Output of a DFT surrogate for known or invented materials (not simulated directly):

The (100) surface of LiMgN [P42/mmc] (from the bulk band edges) was studied in ML-HSE, where its ionization potential equals 3.78 eV.
Ag2ScBiTe4(100) [Pmn2_1, no. 31] (from the bulk band edges) was studied in ML-HSE, where its ionization potential equals 5.50 eV.
Within ML-r2SCAN+rVV10, the (331) face of potassium hexachlorotellurate(IV) (K2TeCl6) [Fm-3m, no. 225] (from the bulk band edges) is found to have an ionization potential of 6.57 eV.
Within ML-r2SCAN+rVV10, BaCd2Se3(011) [Immm, no. 71] (from the bulk band edges) is found to have an ionization potential of 4.58 eV.
Within ML-r²SCAN, RaMo3O10(001) [P2_1/c, no. 14] (from the bulk band edges) is found to have an ionization potential of 7.31 eV.
Within ML-r2SCAN+rVV10, K2Pt3S4(131) [Fmmm, no. 69] (from the bulk band edges) is found to have an ionization potential of 4.89 eV.
The (001) surface of Li5Ga5Se4S6 [P-1] (from the bulk band edges) was studied in ML-HSE, where its ionization potential equals 6.25 eV.
The (10-1) face of Sb2O2(TeO3) [P2_1/c, no. 14] (from the bulk band edges) was studied in ML-r2SCAN+U, where its ionization potential equals 5.76 eV.
The (10-12) face of mercury(II) sulfide (HgS) [P3_221, no. 154] (from the bulk band edges) was studied in ML-HSE, where its ionization potential equals 6.49 eV.
The (010) surface of ScS2 [Pnma] (from the bulk band edges) was studied in ML-HSE, where its ionization potential equals 6.21 eV.
AcCu2S2(210) [Pnma, no. 62] (from the bulk band edges) was studied in ML-r2SCAN+rVV10, where its ionization potential equals 3.96 eV.
The (133) face of barium disilicate (BaSi2O5) [Cmce, no. 64] (from the bulk band edges) was studied in ML-HSE, where its ionization potential equals 7.26 eV.
The (011) surface of GaAsSeS3 [P1] (from the bulk band edges) was studied in ML-r²SCAN, where its ionization potential equals 6.33 eV.
The (001) surface of Al4Ga8Ge3N14 [I-4m2] (from the bulk band edges) was studied in ML-r²SCAN, where its ionization potential equals 4.79 eV.
KAg3Zn2Cl8(210) [P-43m, no. 215] (from the bulk band edges) was studied in ML-HSE, where its ionization potential equals 7.35 eV.
GeAs2S4(10-110) [R-3m, no. 166] (from the bulk band edges) was studied in ML-HSE, where its ionization potential equals 5.38 eV.
Within ML-r²SCAN, PrRhS3(001) [Pnma, no. 62] (from the bulk band edges) (remark: 4f levels left out) is found to have an ionization potential of 5.34 eV.
The (211) surface of Cs2NdScS4 [P2/c] (from the bulk band edges) was studied in ML-HSE (remark: 4f levels left out), where its ionization potential equals 4.91 eV.
Within ML-r²SCAN, KNaTiO3(101) [C2/c, no. 15] (from the bulk band edges) is found to have an ionization potential of 5.30 eV.
Within ML-HSE, K3Ca2Mo4O13(112) [P1, no. 1] (from the bulk band edges) is found to have an ionization potential of 4.47 eV.
Zr6MnGeO16(100) [P2_1, no. 4] (from the bulk band edges) was studied in ML-HSE, where its ionization potential equals 7.71 eV.
The (021) face of cobaltous chromate (CoCrO4) [Cmcm, no. 63] (from the bulk band edges) was studied in ML-r2SCAN+U, where its ionization potential equals 7.67 eV.
Within ML-r²SCAN, Ra3Li3Be6Ga3N10(010) [P2_1/c, no. 14] (from the bulk band edges) is found to have an ionization potential of 2.94 eV.
Rb4CdCl6(0001) [R-3c, no. 167] (from the bulk band edges) was studied in ML-HSE, where its ionization potential equals 7.02 eV.
Within ML-r²SCAN, Sc5Ir2O10(201) [C222_1, no. 20] (from the bulk band edges) is found to have an ionization potential of 4.46 eV.
Mg3CdO4(221) [Pm-3m, no. 221] (from the bulk band edges) was studied in ML-HSE, where its ionization potential equals 4.85 eV.
Sc18Mo2TeO36(0001) [P-3, no. 147] (from the bulk band edges) was studied in ML-r²SCAN, where its ionization potential equals 7.04 eV.
The (151) surface of Ba4InNbO8 [Cmmm] (from the bulk band edges) was studied in ML-r²SCAN, where its ionization potential equals 4.10 eV.
NaLaSe2(0001) [R-3m, no. 166] (from the bulk band edges) was studied in ML-HSE, where its ionization potential equals 4.36 eV.
Within ML-HSE, the (001) face of chromium(III) nitride (CrN) [Immm, no. 71] (from the bulk band edges) is found to have an ionization potential of 4.99 eV.
Within ML-r2SCAN+rVV10, RbSb2F12(001) [P-1, no. 2] (from the bulk band edges) is found to have an ionization potential of 10.63 eV.
BaMn(AsO4)2(100) [C2/m, no. 12] (from the bulk band edges) was studied in ML-r2SCAN+U, where its ionization potential equals 8.88 eV.